1. Ca2HgHSeF5 (space group C2/c, No. 15): ML-r2SCAN electron density-of-states effective mass 1.00 m0
2. Li3UO4 (space group I4/mmm, No. 139): ML-r2SCAN+U electron density-of-states effective mass 7.2 m0
3. CaAlSnH (space group P3m1, No. 156): ML-r2SCAN electron density-of-states effective mass 1.17 m0
4. LaCuO2 (space group R-3m, No. 166): ML-r2SCAN electron density-of-states effective mass 1.76 m0
5. Al5O3N3 (space group Pmm2): ML-r2SCAN electron density-of-states effective mass 0.42 m0
6. Ac4Ga2AsN5 (space group P21, No. 4): ML-r2SCAN+rVV10 electron density-of-states effective mass 0.52 m0
7. K3PaCl7 (space group Cm, No. 8): ML-r2SCAN+rVV10 electron density-of-states effective mass 13.1 m0
8. Al2Si2O7 (space group C2/m, No. 12): ML-r2SCAN electron density-of-states effective mass 0.45 m0